Estimates, from a fitted model

The standard ML-estimated low-frequency dielectric constant of Gd<sub>2</sub>MnCoS<sub>6</sub> is 18.8.

For RbTlMoWO<sub>8</sub>, the room-temperature ML-estimated static relative permittivity is 9.6.

RT ML-estimated dielectric constant of MgGeNb<sub>2</sub>O<sub>8</sub>: 16.8

Worth remembering: NbSe2F has an ML-estimated static dielectric constant of 49.

As for Ba<sub>5</sub>Sr<sub>5</sub>Ta<sub>6</sub>O<sub>25</sub>, its ML-estimated zero-frequency dielectric constant is 25.2.

For AgBiMoWS<sub>8</sub>, the room-temperature ML-estimated static dielectric constant is 46.

Ca<sub>3</sub>Ga<sub>2</sub>As<sub>4</sub> sample notes — ML-estimated static dielectric constant should be 23.